Properties predicted by machine learning for real and hypothetical materials.

| formula | symmetry | theory | Im(ε) at 633 nm |
|---|---|---|---|
| Sc2Ru5AlIn2 | P4/mbm | ML-r2SCAN | 13 |
| CaHfZn | P4/nmm | ML-r2SCAN | 16 |
| GaNi4Zn8 | I4/mmm | ML-r2SCAN | 15 |
| BaFe2Al2Sb4 | C2/m | ML-r2SCAN+rVV10 | 16 |
| CaPd5Zn7 | Imm2 | ML-r2SCAN | 12 |
| Ba6Sn2AsTe3 | C2/m | ML-r2SCAN+rVV10 | 4 |
| CrCe2C4 | Immm | ML-r2SCAN | 16 |
| Ir3In3B | P-62m | ML-r2SCAN+rVV10 | 14 |
| Cs3GaCo2Pt2 | P4mm | ML-r2SCAN | 11 |
| Ba2DyMg2Zn9Co4 | I4/mmm | ML-r2SCAN | 21 |
| CuMg6Si | P-4m2 | ML-r2SCAN | 25 |
| TiPtB3 | I4/mmm | ML-r2SCAN | 23 |
| CaPd5Sn2 | Immm | ML-r2SCAN | 17 |
| Sr15Ca5Ti6Sn18Rh4 | P4/mmm | ML-r2SCAN | 16 |
| Zr2Sc3GaCu2Pt2 | P4/mmm | ML-r2SCAN | 17 |
| Ba2Y2Ge4Rh | P-3m1 | ML-r2SCAN+rVV10 | 15 |